Calculated results with some random noise added

## Si, pair made of substitutional Al and substitutional Se
approximate HSE results
binding energy (positive if they attract) (Fermi level at mid-gap): 1.46 eV